Within ML-G0W0 with spin-orbit coupling, ZnSiAs2 (zinc silicon arsenide) (Pna21) is found to have an estimated Eg of 1.9 eV.
Within ML-hybrid DFT (HSE06), K2MgI4 (P21/m) is found to have an estimated Eg of 4.6 eV.
Within ML-hybrid DFT (HSE06), RuI2Br2 (P21/m) is found to have an estimated Eg of 1.1 eV.
Within ML-hybrid DFT (HSE06), C9H3BrOS2 (P-1) is found to have an estimated Eg of 2.1 eV.
ScSbO4 (C2/c) was studied in ML-HSEsol, where its estimated Eg equals 4.5 eV.
As2OS2 (C2/m) was studied in ML-HSE06+D3, where its estimated Eg equals 1.9 eV.
Cu2ReCl6 (C2/m) was studied in ML-hybrid DFT (HSE06), where its estimated Eg equals 2.0 eV.
CoGaO3 (P21/c) was studied in ML-hybrid DFT (HSE06), where its estimated Eg equals 3.8 eV.
InSbSe3 (Cmc21) was studied in ML-G0W0 with spin-orbit coupling, where its estimated Eg equals 0.9 eV.
Within ML-HSEsol, Lu2(SO3)2(SO4) (C2/c) is found to have an estimated Eg of 6.2 eV.
LiPa8S17 (C2/m) was studied in ML-hybrid DFT (HSE06), where its estimated Eg equals 0.1 eV.
Within ML-hybrid DFT (HSE06), Y3Al2Ag2B12Rh3 (P4mm) is found to have an estimated Eg of 0.0 eV.
Within ML-hybrid DFT (HSE06), Bi2Cu3O8 (P21/c) is found to have an estimated Eg of 0.0 eV.
Within ML-hybrid DFT (HSE06), BaP4Te2 (P-4) is found to have an estimated Eg of 1.4 eV.
Within ML-hybrid DFT (HSE06), C10H18SrN2O18 (C2/m) is found to have an estimated Eg of 4.5 eV.
LaCo2SnN (Cmcm) was studied in ML-hybrid DFT (HSE06), where its estimated Eg equals 0.0 eV.
Within ML-hybrid DFT (HSE06), K3U2NpO9 (P-3m1) is found to have an estimated Eg of 2.9 eV.
Within ML-hybrid DFT (HSE06), ZnCoO(PO4) (P-1) is found to have an estimated Eg of 2.8 eV.
Within ML-hybrid DFT (HSE06), LuInF6 (R-3) is found to have an estimated Eg of 7.8 eV.
Tm5TaNb2O15 (P-1) was studied in ML-hybrid DFT (HSE06) (remark: 4f levels left out), where its estimated Eg equals 4.6 eV.
AlCd4HgGeTe6 (Cc) was studied in ML-GW (G₀W₀@r²SCAN), where its estimated Eg equals 1.2 eV.
MgAg2GeF8 (P2/m) was studied in ML-hybrid DFT (HSE06), where its estimated Eg equals 3.7 eV.
LiMn2O3 (P1) was studied in ML-hybrid DFT (HSE06), where its estimated Eg equals 1.7 eV.
BaCaLaBiO6 (P21) was studied in ML-hybrid DFT (HSE06), where its estimated Eg equals 3.9 eV.
Within ML-hybrid DFT (HSE06), Pt8H9NOS (P-1) is found to have an estimated Eg of 0.5 eV.
Mg6Al3GaS12 (P-3m1) was studied in ML-hybrid DFT (HSE06), where its estimated Eg equals 2.3 eV.
Within ML-G0W0 with spin-orbit coupling, Sn2SeO (P21/m) is found to have an estimated Eg of 1.4 eV.
Within ML-DD-RSH-CAM, ZnW6Se4O8 (Cmcm) is found to have an estimated Eg of 2.0 eV.
Se4N2 (P42nm) was studied in ML-hybrid DFT (HSE06), where its estimated Eg equals 1.6 eV.
Ba2SF2 (I4/mmm) was studied in ML-hybrid DFT (HSE06), where its estimated Eg equals 4.1 eV.
Ge2Te3 (P-31c) was studied in ML-GW (G₀W₀@r²SCAN), where its estimated Eg equals 1.2 eV.
HfWO5 (C2/c) was studied in ML-hybrid DFT (HSE06), where its estimated Eg equals 4.1 eV.